Machine-learning estimates, not calculations

surrogate HSE06 predicts that Te at a N site beside substitutional Ca on the Ga sublattice in wurtzite GaN [P63mc] (remark: shallow levels aren't counted) has a transition level above valence band (+1/0) of 0.93 eV.

ML-HSE06 predicts that Sc on Mg's site next to Sn on Mg's site in B1 MgO (remark: shallow levels aren't counted) has a transition level above valence band (+3/+1) of 4.02 eV.

ML-HSE06 predicts that the nearest-neighbour configuration of an interstitial Li atom and interstitial H in rhombohedral LaAlO3 (remark: shallow levels aren't counted) has a position of the +2/0 level above the VBM of 4.05 eV.

estimated HSE06 gives a Cu interstitial paired with a K atom at an interstitial site in monoclinic HfO2 (remark: shallow levels aren't counted) a transition level above valence band (+2/0) of 4.53 eV.

surrogate HSE06 predicts that Sb on W's site next to Zn on W's site in bulk 2H-WS2 (remark: shallow levels aren't counted) has a transition level above valence band (-2/-3) of 1.24 eV.

ML-HSE06 gives the Be_C-Mn_i pair in diamond (remark: shallow levels aren't counted) a location of ε(0/-1) above the valence band edge of 3.23 eV.

estimated HSE06 gives Mg replacing a Si atom paired with a Cr interstitial in diamond cubic Si [Fd-3m] (remark: shallow levels aren't counted) a transition level above valence band (0/-1) of 0.86 eV.

estimated HSE06 gives a single Cl interstitial and substitutional As on the S site side by side in zinc-blende ZnS (remark: shallow levels aren't counted) a E(+2/+1) − E_VBM of 0.13 eV.

estimated HSE06 gives interstitial Na next to interstitial O in quartz (SiO2) [P3221] (remark: shallow levels aren't counted) a 0/-1 charge-state transition energy above the VBM of 3.26 eV.

ML-estimated HSE06 predicts that the Fe_Al-Na_Al pair in α-Al2O3 (remark: shallow levels aren't counted) has a ε(-2/-3) referenced to the valence band edge of 5.34 eV.

estimated HSE06 gives Ag on Zr's site next to interstitial Zr in Hf0.5Zr0.5O2 in hafnia's polar orthorhombic form, with Hf and Zr in alternate (001) planes (remark: shallow levels aren't counted) a +3/+2 thermodynamic level (from VBM) of 0.84 eV.

ML-estimated hybrid DFT (HSE06) gives interstitial Cr next to vanadium at the Si position in 4H-silicon carbide [P6_3mc] (remark: shallow levels aren't counted) a (2+/3+) defect level above the top of the valence band of 0.05 eV.

ML-HSE06 predicts that a complex of As on the Zr site and a Te atom occupying an O site in zircon (ZrSiO4) (remark: shallow levels aren't counted) has an energy of the +5/+4 transition above the valence band top of 0.16 eV.

surrogate HSE06 gives the B_Al-Mn_Al pair in wurtzite AlN (remark: shallow levels aren't counted) a thermodynamic charge transition level (+2/+1) from the valence band of 0.84 eV.

surrogate HSE06 gives a nearest-neighbor pair of silicon in place of one gallium atom and potassium on the gallium site in zinc-blende GaP [F-43m] (remark: shallow levels aren't counted) a location of ε(0/-1) above the valence band edge of 0.62 eV.

surrogate HSE06 predicts that F in an interstitial position neighboring vanadium in an interstitial position in diamond-cubic germanium [No. 227] (remark: shallow levels aren't counted) has a transition level above valence band (+1/0) of 0.45 eV.

ML-predicted HSE06 predicts that C on S's site next to Cu on Mo's site in 2H-MoS2 (remark: shallow levels aren't counted) has a -1/-2 thermodynamic level (from VBM) of 0.98 eV.

ML-estimated HSE06 predicts that substitutional Se on the O sublattice paired with Si substituting for Zn in InGaZnO4 [P2/m] (an ordered alloy) (remark: shallow levels aren't counted) has a +4/+2 level, VBM-referenced of 0.23 eV.

ML-HSE06 gives a complex of hafnium replacing a germanium atom and selenium at an oxygen site in rutile GeO2 [P42/mnm] (remark: shallow levels aren't counted) a transition level for +2/+1 relative to the VBM of 0.89 eV.

surrogate HSE06 gives Ti on the Zr site paired with a K atom at an interstitial site in monoclinic ZrO2 [P21/c] (remark: shallow levels aren't counted) a ε(0/-1) − E_V of 4.84 eV.

estimated HSE06 gives a complex of substitutional Na on the Ga sublattice and an extra, interstitial Li atom in zinc-blende GaAs [F-43m] (remark: shallow levels aren't counted) a 0/-1 level, VBM-referenced of 0.04 eV.

ML-HSE06 predicts that the nearest-neighbour configuration of one I atom in place of a host As atom and one La atom in place of a host Ga atom in In0.5Ga0.5As, with In and Ga in alternate (001) planes (the real alloy is mostly random) (remark: shallow levels aren't counted) has a +2/+1 thermodynamic level (from VBM) of 0.62 eV.

ML-predicted HSE06 gives the first-neighbour pair formed by one Re atom in place of a host Ga atom and Sc at a site normally held by Ga in β-Ga2O3 [C2/m] (remark: shallow levels aren't counted) a thermodynamic charge transition level (+1/0) from the valence band of 3.57 eV.

ML-estimated HSE06 predicts that the Ta_Si-V_Si pair in beta-Si3N4 [P63/m] (remark: shallow levels aren't counted) has a E(+1/0) − E_VBM of 0.26 eV.

estimated HSE06 predicts that a nearest-neighbor pair of a Mn_La substitution and In on the La site in hexagonal La2O3 [P-3m1] (remark: shallow levels aren't counted) has a location of ε(-1/-2) above the valence band edge of 3.94 eV.

ML-predicted HSE06 predicts that a single Ge atom replacing Si paired with the Ni-on-Si substitution at nearest-neighbour distance in SiGe, ordered as zinc blende (the real alloy is random) (remark: shallow levels aren't counted) has a transition level above valence band (0/-1) of 0.46 eV.

ML-predicted HSE06 gives As on N's site next to Ta on B's site in cubic BN (remark: shallow levels aren't counted) a transition level above valence band (0/-1) of 5.11 eV.

estimated HSE06 predicts that one N atom in place of a host O atom and C on the O sublattice on neighbouring sites in tetragonal SrTiO3 (remark: shallow levels aren't counted) has a thermodynamic +1/-1 level above the valence band of 2.88 eV.

surrogate HSE06 predicts that a single Fe interstitial paired with the N-on-Te substitution at nearest-neighbour distance in zinc-blende CdTe [F-43m] (remark: shallow levels aren't counted) has a transition level above valence band (+1/0) of 0.86 eV.

ML-estimated HSE06 gives a vacant Ti site next to Ni on the Ti sublattice in anatase TiO2 (remark: shallow levels aren't counted) a -1/-2 ionization level above the VBM of 1.71 eV.

ML-estimated HSE06 gives S on the O site beside Re replacing a Zn atom in wurtzite ZnO [P63mc] (remark: shallow levels aren't counted) a ε(+2/+1) above the valence band maximum of 1.92 eV.

ML-predicted HSE06 predicts that F on O's site next to interstitial Cr in bixbyite Sc2O3 (remark: shallow levels aren't counted) has a position of the +1/0 level above the VBM of 4.8 eV.